Values estimated by a neural network for known or invented materials (not simulated directly)

Ge0.23Te0.53Se0.24 glass was studied in ML-r2SCAN+rVV10 (remark: a learned potential made the glass), where its formation energy equals -0.01 eV/atom. Ni0.72Zr0.14N0.14 glass was studied in ML-r2SCAN meta-GGA (remark: a learned potential made the glass), where its formation energy equals -0.24 eV/atom. Si0.55Ta0.45O2.225 glass was studied in ML-r2SCAN+rVV10 (remark: a learned potential made the glass), where its formation energy equals -2.98 eV/atom. Within ML-r2SCAN meta-GGA, Cu0.42Si0.28B0.3 glass (remark: a learned potential made the glass) is found to have a formation energy of 0.20 eV/atom. Within ML-r2SCAN+rVV10, amorphous In45Te44Ge11 oxide (remark: a learned potential made the glass) is found to have a formation energy of -1.54 eV/atom. Within ML-r2SCAN+rVV10, Sn0.13Sb0.25Se0.62 glass (remark: a learned potential made the glass) is found to have a formation energy of -0.22 eV/atom. amorphous Sb97Sc3 oxynitride with 27% N was studied in ML-r2SCAN+rVV10 (remark: a learned potential made the glass), where its formation energy equals -1.25 eV/atom. Hf0.53Zr0.33Al0.11La0.03O1.93 glass was studied in ML-r2SCAN+rVV10 (remark: a learned potential made the glass), where its formation energy equals -3.67 eV/atom.